These calculated values have been blurred a little, so none is exact

With approximate HSE06 hybrid DFT, we obtain for C on As's site next to Te on As's site in zinc-blende GaAs (F-43m) an association energy for (C_{As}–Te_{As})^× from C_{As}′ + Te_{As}^• (positive means attraction) of 0.81 eV.
Calculations on Mo migration by the interstitial mechanism in ZrO2 (P21/c) (monoclinic, charge +2, unpaired electrons: 2) with approximate HSE06 hybrid DFT (remark: In HSE06 the form with 0 unpaired electrons is 0.13 eV lower, and its own barrier is 3.35 eV) yield a migration barrier height along [1 0 1] of 2.2 eV.